Estimated by a model fitted to DFT

1. HfO2 (Pca21), complex of Ta on the Hf sublattice and a single W atom replacing Hf at nearest-neighbour separation: surrogate HSE06 association energy for Ta_Hf(-4) + W_Hf(-4) → Ta_Hf–W_Hf(-8) -1.08 eV